Values estimated by a neural network

| crystal | space group | functional | result |
|---|---|---|---|
| monoclinic V3AgO8 | P2_1/m, #11 | ML-PBEsol+U | optical dielectric constant 6.7 |
| orthorhombic CuMg2O3 | Cmc2_1, #36 | ML-r²SCAN | high-frequency dielectric constant ε∞ (r2SCAN) 3.9 |
| tetragonal AgRb4Cl6 | P4/mnc, #128 | ML-r2SCAN and r2SCAN+rVV10 | optical dielectric constant 3.2 |
| orthorhombic ZnRa2SbN | Pbcm, #57 | ML-HSE06 | optical dielectric constant 8 |
| orthorhombic GaK4CsO4 | Pnma, #62 | ML-HSE06 | optical dielectric constant 2.8 |
| monoclinic AlIn3Be4B4S16 | C2/c, #15 | ML-r²SCAN | high-frequency dielectric constant ε∞ (r2SCAN) 5.9 |
| triclinic MoSrF6 | P1, #1 | ML-HSE06 | optical dielectric constant 2.2 |
| orthorhombic Sr3Te3Se | Pmc2_1, #26 | ML-HSE06, on the structure from r2SCAN+D4 | HSE06 electronic dielectric constant 6.7 |
| triclinic NbLi5O4 | P-1, #2 | ML-r²SCAN | optical dielectric constant 4.8 |
| orthorhombic La2SSe2 | Immm, #71 | ML-HSE06 | optical dielectric constant 5.7 |
| monoclinic Ba(ClO3)2·H2O | C2/c, #15 | ML-HSE06 | optical dielectric constant 2.5 |
| monoclinic Cd3PtO6H6F2 | C2/m, #12 | ML-r²SCAN | high-frequency dielectric constant ε∞ (r2SCAN) 3.3 |